ordered Ba0.5Ca0.5SnAs2 (#143)
functional: ML-r2SCAN
electronic permittivity by r2SCAN: 11.5